Output of a DFT surrogate for known or invented materials

Na(110)/Bi$_2$Te$_2$Se(0001) interface by ML-r2SCAN+rVV10 -> shortest distance across 3.03 Å
Ba2S3AlBi4 in P4/mmm by ML-r2SCAN+rVV10 -> interband ε2 (5 eV) 6.86
Ni$_2$PtSc$_6$ in Immm by ML-DFT (r2SCAN) -> mean sound speed 2.55 km/s
BaPdPr$_2$S$_5$ in I4/mcm by ML-r2SCAN shifted to the HSE06 gap -> birefringence at long wavelengths 0.202
Mg2PdS3 in Immm by ML-r2SCAN + spin-orbit coupling -> conduction spin splitting 0.0 meV
Au$_4$InSi$_2$ in Cmmm by ML-DFT (r2SCAN) -> absorption of a small sphere in water (700 to 1350 nm) 4.38 μm²/μm³
HSSnTeZr in P4/nmm by ML-r2SCAN+rVV10 -> lowest plasmon 16.1 eV
Ca$_2$NbO$_6$V in P2$_1$/c by ML-r2SCAN+U shifted to the HSE06 gap -> predicted onset above band gap 0.359 eV
Al$_2$In$_3$RhSc$_3$ in P$\bar{6}$2m by ML-DFT (r2SCAN) -> hydrostatic bulk modulus 89 GPa
Zn4Pt3Cu in Pmm2 by ML-DFT (r2SCAN) -> Poisson ratio 0.354
scandium(III) sulfide in Cm by ML-r2SCAN+rVV10 and r2SCAN -> strongest infrared line's intensity 818 km/mol
Au$_{15}$Bi$_2$La$_3$ in P4/mmm by ML-DFT (r2SCAN) -> states at Fermi level 0.361 per eV per atom